Estimated by a model fitted to DFT

| Crystal | Symmetry | System | Functional | Remark | Result |
|---|---|---|---|---|---|
| 3C-SiC | F-43m | N on C's site next to Pd on Si's site | ML-predicted DFT-HSE06 | shallow levels aren't counted | charge-state transition level (+/0) referenced to the VBM 0.29 eV |
| monoclinic ZrO2 | - | C_O–Se_O pair | ML-DFT-HSE06 | shallow levels aren't counted | charge-state transition level (0/2−) referenced to the VBM 3.46 eV |
| α-Al2O3 | R-3c | La_Al–Li_Al pair | ML-predicted DFT-HSE06 | shallow levels aren't counted | acceptor ionization energy (0/−) 1.71 eV |
| 2H-MoS2 | - | Cu_Mo–O_i pair | surrogate DFT-HSE06 | shallow levels aren't counted | charge-state transition level (−/2−) referenced to the VBM 0.89 eV |